{"formula": "Au4 Ca1 Sr1", "sg": "P6/mmm, No. 191", "xc": "ML-r2SCAN", "λ × ρ_0 [×10⁻¹⁶ Ω m²]": 16.8}
{"formula": "Li18 Mg3 Pb6 Tc1 W4", "sg": "Amm2, No. 38", "xc": "ML-r2SCAN", "λ × ρ_0 [×10⁻¹⁶ Ω m²]": 42.7}
{"formula": "B8 Dy3 La4 Sn2 Tb3", "sg": "P-1, No. 2", "xc": "ML-r2SCAN", "λ × ρ_0 [×10⁻¹⁶ Ω m²]": 40.1}
{"formula": "Ca3 Pd4 Sc1", "sg": "P4/mmm, No. 123", "xc": "ML-r2SCAN", "λ × ρ_0 [×10⁻¹⁶ Ω m²]": 16.1}
{"formula": "Cu2 Ni1 Pd2 Pt2", "sg": "Cccm, No. 66", "xc": "ML-r2SCAN", "λ × ρ_0 [×10⁻¹⁶ Ω m²]": 9.8}
{"formula": "N1 Sc3 W1", "sg": "P2/m, No. 10", "xc": "ML-r2SCAN", "λ × ρ_0 [×10⁻¹⁶ Ω m²]": 30.1}
{"formula": "Cd5 Ga1 Mn4", "sg": "C2/m, No. 12", "xc": "ML-r2SCAN", "λ × ρ_0 [×10⁻¹⁶ Ω m²]": 19.3}
{"formula": "Pd1 Ru1 Se4", "sg": "P21/c, No. 14", "xc": "ML-r2SCAN", "λ × ρ_0 [×10⁻¹⁶ Ω m²]": 28.7}
{"formula": "In1 Ni1 Pb2 Ti1", "sg": "Pm, No. 6", "xc": "ML-r2SCAN", "λ × ρ_0 [×10⁻¹⁶ Ω m²]": 21.4}
{"formula": "Ga3 Sc4 Zn1", "sg": "Pmm2, No. 25", "xc": "ML-r2SCAN", "λ × ρ_0 [×10⁻¹⁶ Ω m²]": 16.6}
{"formula": "Ba2FeBi6", "sg": "Im-3m", "xc": "ML-r²SCAN+rVV10", "λ × ρ_0 [×10⁻¹⁶ Ω m²]": 23.6}
{"formula": "Bi3 La1 Ni3 P1", "sg": "P-6m2, No. 187", "xc": "ML-r2SCAN", "λ × ρ_0 [×10⁻¹⁶ Ω m²]": 18.7}
{"formula": "Pd12 Se1 Sn3", "sg": "Cmme, No. 67", "xc": "ML-r2SCAN", "λ × ρ_0 [×10⁻¹⁶ Ω m²]": 30.6}
{"formula": "B2 C1 Fe1 Sn1 Ti2", "sg": "C2/m, No. 12", "xc": "ML-r2SCAN", "λ × ρ_0 [×10⁻¹⁶ Ω m²]": 28.7}
{"formula": "C4 Ge2 N3 Ti8 Y6", "sg": "Fm-3m, No. 225", "xc": "ML-r2SCAN", "λ × ρ_0 [×10⁻¹⁶ Ω m²]": 30.7}
{"formula": "Rh1 Ru3 Ta3 Ti1", "sg": "P42/mmc, No. 131", "xc": "ML-r2SCAN", "λ × ρ_0 [×10⁻¹⁶ Ω m²]": 11.5}
{"formula": "Ga2 Nb1 O9 Sr3", "sg": "P-3m1, No. 164", "xc": "ML-r2SCAN", "λ × ρ_0 [×10⁻¹⁶ Ω m²]": 50.0}
{"formula": "SrLa11Mg6Sn6", "sg": "R3m", "xc": "ML-r2SCAN", "λ × ρ_0 [×10⁻¹⁶ Ω m²]": 49.8}
{"formula": "Au1 Cu12 Ge3 Ni3 Sc4", "sg": "P4/mmm, No. 123", "xc": "ML-r2SCAN", "λ × ρ_0 [×10⁻¹⁶ Ω m²]": 14.8}
{"formula": "Sm3Y2Pt2Pb", "sg": "I-42m", "xc": "ML-r2SCAN", "λ × ρ_0 [×10⁻¹⁶ Ω m²]": 30.1}
{"formula": "Ag3 Pd9 Pt3 Se1", "sg": "Immm, No. 71", "xc": "ML-r2SCAN", "λ × ρ_0 [×10⁻¹⁶ Ω m²]": 13.6}
{"formula": "Cr1 In3 Mg2", "sg": "Cmcm, No. 63", "xc": "ML-r2SCAN", "λ × ρ_0 [×10⁻¹⁶ Ω m²]": 22.9}
{"formula": "Ca2 Ge5 Mg3", "sg": "R3, No. 146", "xc": "ML-r2SCAN", "λ × ρ_0 [×10⁻¹⁶ Ω m²]": 61.1}
{"formula": "Mg3Ir2Au3", "sg": "P-62m", "xc": "ML-r2SCAN", "λ × ρ_0 [×10⁻¹⁶ Ω m²]": 14.1}